# Predictions of a model fitted to DFT for known or invented materials (not calculations)

ML-r²SCAN run on La2Gd2P2H4W3O20(110) surface in No. 81, from the bulk band edges finished: IP = 5.32 eV
ML-HSE run on CsZnScS3(11-26) surface in No. 160, from the bulk band edges finished: IP = 5.28 eV
ML-r²SCAN+rVV10 run on Sn3WO6(001) surface in No. 15, from the bulk band edges finished: IP = 6.17 eV
ML-HSE run on K4CdSn2HgS8(0001) surface in No. 148, from the bulk band edges finished: IP = 5.21 eV
ML-HSE run on Bi2S3(111) surface in No. 11, from the bulk band edges finished: IP = 5.93 eV
ML-HSE run on ordered MgSe0.5S0.5(10-10) surface in No. 156, from the bulk band edges finished: IP = 6.91 eV
ML-r²SCAN+rVV10 run on ordered BaS0.2Se0.8(105) surface in No. 71, from the bulk band edges finished: IP = 4.61 eV
ML-r²SCAN+rVV10 run on CsPbVSe4(001) surface in No. 2, from the bulk band edges finished: IP = 4.92 eV
ML-r²SCAN+rVV10 run on Ca4ZnSe5(10-110) surface in No. 166, from the bulk band edges finished: IP = 4.97 eV
ML-r²SCAN run on BaTi2S5(100) surface in No. 12, from the bulk band edges finished: IP = 5.58 eV
ML-HSE run on CuSeCN in P63mc, (21-30) surface, from the bulk band edges finished: IP = 5.40 eV
ML-r²SCAN run on Ca4Re7Tc7O32(11-20) surface in No. 160, from the bulk band edges finished: IP = 4.81 eV
ML-r²SCAN run on Li2Tc4O9(001) surface in No. 15, from the bulk band edges finished: IP = 5.42 eV
ML-r²SCAN run on Rb2O(331) surface in No. 225, from the bulk band edges finished: IP = 1.99 eV
ML-HSE run on NdBTe3(100) surface in No. 62, from the bulk band edges (remark: 4f levels left out) finished: IP = 5.15 eV
ML-r²SCAN run on YMnAsO(101) surface in No. 129, from the bulk band edges finished: IP = 3.65 eV
ML-HSE run on ordered K0.5Na0.5C(101) surface in No. 62, from the bulk band edges finished: IP = 4.64 eV
ML-HSE run on Ag2SO3(010) surface in No. 14, from the bulk band edges finished: IP = 6.58 eV
ML-HSE run on Sc2GeTe4(0001) surface in No. 166, from the bulk band edges finished: IP = 5.57 eV
ML-r²SCAN run on La3ONS2 in C2/m, (20-1) surface, from the bulk band edges finished: IP = 4.89 eV
ML-HSE run on UV2O8(010) surface in No. 62, from the bulk band edges finished: IP = 9.59 eV
ML-HSE run on BaY4Ge5O17(100) surface in No. 11, from the bulk band edges finished: IP = 7.99 eV
ML-HSE run on Sb3O4F(010) surface in No. 13, from the bulk band edges finished: IP = 6.43 eV
ML-HSE run on Tl2HfO3(10-1) surface in No. 11, from the bulk band edges finished: IP = 4.94 eV